formula; space group; functional; G [GPa]
Y3MgZn4; R-3m; ML-DFT (r2SCAN); 37
In4Sb2O9; Pbam; ML-DFT (r2SCAN); 40
Na2Si29; Imm2; ML-DFT (r2SCAN); 53
HfGeSe; P4mm; ML-r2SCAN+rVV10; 78